Machine-learning estimates, not calculations

diamond cubic Si (Fd-3m), interstitial C next to interstitial Cl | ML-HSE06 hybrid DFT | pair binding energy (C_i^{1-} + Cl_i^{0} → (C_i–Cl_i)^{1-}, isolated defects minus complex) 2.23 eV